Estimates for ideal, clean interfaces

P-6m2 MoC(11-20) on Pm-3m Ni3Ge(111) | ML-estimated r2SCAN+rVV10 | work of separation: 3.97 J/m²
orthorhombic CdP2(110) covered by cubic LaAlO3(110) | ML-estimated r2SCAN+rVV10 | work of separation: 0.72 J/m²
hexagonal Zr(10-10) covered by tetragonal Ni2B(110) | ML-estimated r2SCAN+rVV10 | work of separation: 4.64 J/m²
trigonal Co2AlSi2(0001) covered by tetragonal Ti5Se4(100) | ML-estimated r2SCAN+rVV10 | work of separation: 1.23 J/m²
cubic RbBr(100) covered by hexagonal WC(11-20) | ML-estimated r2SCAN+rVV10 (remark: this method failed a lab check: work of separation) | work of separation: 0.72 J/m²
monoclinic CuAl(001) covered by cubic YbHg(110) | ML-estimated r2SCAN+rVV10 | work of separation: 2.47 J/m²
Cu(001)–V2C(110) interface | ML-estimated r2SCAN+rVV10 (remark: this method has passed no lab check, and failed one on pairs that react) | work of separation: 3.52 J/m²
cubic LaRu2(111) covered by hexagonal NbN(10-10) | ML-estimated r2SCAN+rVV10 | work of separation: 2.58 J/m²